Surrogate-model predictions

L12-ordered CuAu₃(111)/tetragonal YSi₂(001) interface by surrogate r2SCAN+rVV10 => work of separation 2.29 J/m²
Zn(0001)/Ti-terminated Ti₂SC(0001) interface by surrogate r2SCAN+rVV10 (remark: this method has passed no lab check, and failed one on pairs that react) => work of separation 3.33 J/m²